These calculated values have been blurred a little, so none is exact.

Result for vacancy-assisted diffusion of substitutional Ta on Mo sites in bcc Mo, approximate r²SCAN level, activation energy of diffusion: about 4.6 eV.
The table lists the approximate r²SCAN activation energy of diffusion for Ag migration by the vacancy mechanism in Ru (P63/mmc, hcp, on Ru's site, paired with a vacancy of Ru) as about 5.0 eV.
Checked the approximate r²SCAN activation energy of diffusion for vacancy-assisted diffusion of substitutional Cr on W sites in bcc W (remark: The final single points moved r2SCAN's barrier by +0.25 eV, so it depends on the k-points, or on which electronic state a run finds) and got 5.77 eV.
Modelling vanadium migration by the vacancy mechanism in Co (P63/mmc, hcp, on Co's site, paired with a vacancy of Co) with approximate r²SCAN, one finds that the activation energy of diffusion is about 2.80 eV.
Property: activation energy of diffusion; system: vacancy-assisted diffusion of substitutional Ge on Rh sites in fcc Rh; approximate r²SCAN value: 3.0 eV.
Approximate r²SCAN | Mn migration by the vacancy mechanism in Ni (Fm-3m, fcc, on Ni's site, paired with a vacancy of Ni) | activation energy of diffusion | about 2.81 eV
The value we adopt for the approximate r²SCAN activation energy of diffusion of vacancy-assisted diffusion of substitutional Re on Mo sites in bcc Mo is 5.15 eV.
Approximate r²SCAN | vacancy-assisted diffusion of substitutional Ge on Ta sites in bcc Ta | activation energy of diffusion | about 3.6 eV
With exchange and correlation described by approximate r²SCAN, the activation energy of diffusion for vacancy-assisted diffusion of substitutional Pd on Rh sites in fcc Rh is about 3.34 eV.
For vacancy-assisted diffusion of substitutional Ag on Co sites in hcp Co, approximate r²SCAN gives the activation energy of diffusion as 2.08 eV.
